# Neural-network predictions (not simulated directly)

Calculations on Ag$_{12}$Al$_2$Au$_9$MoNb$_6$ (P2$_1$/m, No. 11) with ML-r2SCAN yield an enthalpy of formation of -0.1 eV per atom.
Calculations on Ni$_5$Rh$_6$ (P$\bar{1}$, No. 2) with ML-r2SCAN+rVV10 yield an enthalpy of formation of 0.0 eV per atom.
Calculations on C$_2$Cr$_2$Mg$_2$Ti (P3m1, No. 156) with ML-r2SCAN yield an enthalpy of formation of -0.2 eV per atom.
With ML-r2SCAN+rVV10, we obtain for As$_2$FeO (Pmc2$_1$, No. 26) an enthalpy of formation of -0.5 eV per atom.